Estimates from a network trained on simulations

ML-r²SCAN predicts that the (1 1 -1) Ir5Cu2Ga9Zr2 surface (Cm) has a work function Φ of 4.4 eV.
ML-r²SCAN+rVV10 predicts that HoOCl (P4/ncc) (remark: 4f levels left out) has an estimated band gap of 5.5 eV.
ML-r²SCAN+rVV10 gives a-(Al2O3)0.324(ZrO2)0.529(La2O3)0.147 (remark: a learned potential made the glass) a formation energy per atom of -3.5 eV per atom.
ML-r²SCAN+rVV10 gives the (010) surface of CsTcO4 (Pbcn) an ionisation energy of 7.6 eV.